Neural-network predictions.

CaGe on CdTe(001) was studied in ML-r²SCAN with HSE06 band edges (remark: this method failed a lab check), where its E$_{c}$ − E$_{F}$ at the interface equals -0.14 eV.
the YTe/F-terminated diamond (110) contact was studied in ML-r²SCAN with HSE06 band edges (remark: this method failed a lab check), where its E$_{c}$ − E$_{F}$ at the interface equals 0.63 eV.
the Ba/ZnO (000-1) contact was studied in ML-r²SCAN with HSE06 band edges (remark: this method failed a lab check), where its E$_{c}$ − E$_{F}$ at the interface equals 0.08 eV.
Within ML-r²SCAN with HSE06 band edges, the Hf$_{4}$CuSi$_{4}$/c-BN (001) contact (remark: this method failed a lab check) is found to have an E$_{c}$ − E$_{F}$ at the interface of 3.12 eV.
the ScH$_{2}$/InAlAs$_{2}$ (110) contact was studied in ML-r²SCAN with HSE06 band edges (remark: this method failed a lab check), where its E$_{c}$ − E$_{F}$ at the interface equals 0.33 eV.
the NbGa$_{3}$/Si (001) contact was studied in ML-r²SCAN with HSE06 band edges (remark: this method failed a lab check), where its E$_{c}$ − E$_{F}$ at the interface equals 0.41 eV.
the ScIr$_{2}$/InAs (110) contact was studied in ML-r²SCAN with HSE06 band edges (remark: this method failed a lab check), where its E$_{c}$ − E$_{F}$ at the interface equals -0.54 eV.
the ZrN/InAlAs$_{2}$ (110) contact was studied in ML-r²SCAN with HSE06 band edges (remark: this method failed a lab check), where its E$_{c}$ − E$_{F}$ at the interface equals 0.50 eV.
Ca5Sb3 on AlSb(001) was studied in ML-r²SCAN with HSE06 band edges (remark: this method failed a lab check), where its E$_{c}$ − E$_{F}$ at the interface equals 0.75 eV.
Within ML-r²SCAN with HSE06 band edges, TiH2 on O-terminated diamond(111) (remark: this method failed a lab check) is found to have an E$_{c}$ − E$_{F}$ at the interface of 3.50 eV.
the MoAl$_{5}$/Ge (110) contact was studied in ML-r²SCAN with HSE06 band edges (remark: this method failed a lab check), where its E$_{c}$ − E$_{F}$ at the interface equals 0.54 eV.
the PtGa$_{2}$/F-terminated diamond (001) contact was studied in ML-r²SCAN with HSE06 band edges (remark: this method failed a lab check), where its E$_{c}$ − E$_{F}$ at the interface equals 1.31 eV.
the LaZn$_{5}$/CdSe (000-1) contact was studied in ML-r²SCAN with HSE06 band edges (remark: this method failed a lab check), where its E$_{c}$ − E$_{F}$ at the interface equals -0.18 eV.
Within ML-r²SCAN with HSE06 band edges, NbCr2 on Si(110), with segregated Cl (remark: this method failed a lab check) is found to have an E$_{c}$ − E$_{F}$ at the interface of 0.38 eV.
the WB$_{2}$/Si (111) contact was studied in ML-r²SCAN with HSE06 band edges (remark: this method failed a lab check), where its E$_{c}$ − E$_{F}$ at the interface equals 0.59 eV.
Within ML-r²SCAN with HSE06 band edges, the ScPd$_{3}$/InP (001) contact (remark: this method failed a lab check) is found to have an E$_{c}$ − E$_{F}$ at the interface of 0.27 eV.